{"formula": "tetragonal MoSi₂ (001)/cubic NaBr (100) interface", "xc": "ML-r2SCAN+rVV10 with HSE06 band edges", "remark": "this method failed a lab check", "electron barrier [eV]": 2.61}
{"formula": "tetragonal MoSi₂ (001)/cubic HgF₂ (111) interface", "xc": "ML-r2SCAN+rVV10 with HSE06 band edges", "remark": "this method failed a lab check", "electron barrier [eV]": -0.20}
{"formula": "orthorhombic Ag₃Sn (100)/zircon-type ThSiO₄ (100) interface", "xc": "ML-r2SCAN+rVV10 with HSE06 band edges", "remark": "this method failed a lab check", "electron barrier [eV]": 2.77}
{"formula": "face-centered cubic Ag (110)/hexagonal GaN (112̄0) interface", "xc": "ML-r2SCAN+rVV10 with HSE06 band edges", "remark": "this method failed a lab check", "electron barrier [eV]": 1.08}
{"formula": "monoclinic CoGe (001)/monoclinic AlWO₄ (201̄) interface", "xc": "ML-r2SCAN+rVV10 with HSE06 band edges", "remark": "this method failed a lab check", "electron barrier [eV]": 0.40}
{"formula": "hexagonal MoN (101̄0)/tetragonal AgInSe₂ (110) interface", "xc": "ML-r2SCAN+rVV10 with HSE06 band edges", "remark": "this method failed a lab check", "electron barrier [eV]": -0.29}
{"formula": "pyrite-type PdAs₂ (110)/orthorhombic AlGaN₂ (100) [wurtzite (11-20)] interface", "xc": "ML-r2SCAN+rVV10 with HSE06 band edges", "remark": "this method failed a lab check", "electron barrier [eV]": 2.00}
{"formula": "cubic YSb (100)/γ-KNO₃ (112̄0) interface", "xc": "ML-r2SCAN+rVV10 with HSE06 band edges", "remark": "this method failed a lab check", "electron barrier [eV]": 0.45}
{"formula": "R-3m B13C2(01-15) on Ia-3 Ho2O3(110)", "xc": "ML-r2SCAN+rVV10 with HSE06 band edges", "remark": "this method failed a lab check; 4f levels left out", "electron barrier [eV]": 1.52}
{"formula": "orthorhombic Nb₂B₃ (010)/ε-GaSe (0001) interface, fit 2", "xc": "ML-r2SCAN+rVV10 with HSE06 band edges", "remark": "this method failed a lab check", "electron barrier [eV]": 0.84}
{"formula": "I41md NbAs(001) on I4/mmm Ca2ZnN2(001)", "xc": "ML-r2SCAN+rVV10 with HSE06 band edges", "remark": "this method failed a lab check", "electron barrier [eV]": 0.51}
{"formula": "Pm-3m SmRh(110) on C2/m SrBi2O4(100)", "xc": "ML-r2SCAN+rVV10 with HSE06 band edges", "remark": "this method failed a lab check; 4f levels left out", "electron barrier [eV]": 0.24}
{"formula": "hexagonal Co (101̄0)/cubic CdF₂ (110) interface", "xc": "ML-r2SCAN+rVV10 with HSE06 band edges", "remark": "this method failed a lab check", "electron barrier [eV]": 0.51}
{"formula": "Pmmn Ag3Sn(100) on Pna21 ZnSiN2(010)", "xc": "ML-r2SCAN+rVV10 with HSE06 band edges", "remark": "this method failed a lab check", "electron barrier [eV]": 2.42}
{"formula": "Fe2P-type Pd₂Si (0001)/orthorhombic GdScO₃ (001) interface", "xc": "ML-r2SCAN+rVV10 with HSE06 band edges", "remark": "this method failed a lab check; 4f levels left out", "electron barrier [eV]": 3.10}
{"formula": "face-centered cubic Ag (110)/pyrite-type PtAs₂ (100) interface", "xc": "ML-r2SCAN+rVV10 with HSE06 band edges", "remark": "this method failed a lab check", "electron barrier [eV]": 0.36}